Calculated results with some random noise added

1. alpha-Al2O3, one C atom in place of a host O atom next to the H_i defect: approximate HSE06 pair binding energy (C_O(-1) + H_i(+1) → C_O–H_i(0)) 2.39 eV
2. rutile GeO2, nitrogen in place of one oxygen atom beside gallium substituting for germanium: approximate HSE06 (remark: Ga_Ge–N_O(+3) has rearranged away from the named sites; the host may rearrange around N_O(+4)) defect-pair binding energy for Ga_Ge(-1) + N_O(+4) → Ga_Ge–N_O(+3) 2.39 eV
3. monoclinic ZrO2 (P21/c), nearest-neighbour pair of a single F atom replacing O and La on the Zr sublattice: approximate HSE06 binding energy (positive if they attract) (Fermi level at the conduction band's bottom) 0.27 eV
4. α-quartz SiO2 (P3221), tin at a silicon site paired with an O_i interstitial: approximate HSE06 fixed-charge binding energy for Sn_Si(0) + O_i(+1) → Sn_Si–O_i(+1) 0.79 eV
5. 3C-SiC, B_Si-H_i complex: approximate HSE06 binding energy associated with B_Si(-1) + H_i(+1) → B_Si–H_i(0) 2.53 eV
6. bixbyite In2O3, Ga on In's site next to Zn on In's site: approximate HSE06 (remark: the host may rearrange around Ga_In–Zn_In(+1); the host may rearrange around Zn_In(+1)) binding energy for Ga_In(0) + Zn_In(+1) → Ga_In–Zn_In(+1) 0.04 eV
7. wurtzite GaN, C_Ga-S_N complex: approximate HSE06 (remark: the host may rearrange around C_Ga–S_N(0)) neutral complex dissociation energy 1.6 eV
8. wurtzite AlN (P63mc), Ga on Al's site next to a vacancy of N: approximate HSE06 binding energy of the complex formed via Ga_Al(0) + v_N(-2) → Ga_Al–v_N(-2) 0.73 eV